# A fitted model's guesses for materials that may not exist (not first-principles results)

crystal	symmetry	functional	incompressibility K [GPa]
monoclinic Sc2InSn3	C2/c	ML-DFT (r2SCAN)	67